Surrogate-model predictions for materials that may not exist.

ML-HSE gives O6ThZr2 in C2/m an electronic contribution to the dielectric constant of 3.91.
ML-HSE predicts that AsNaS4Sr in Pnma has an electronic contribution to the dielectric constant of 3.96.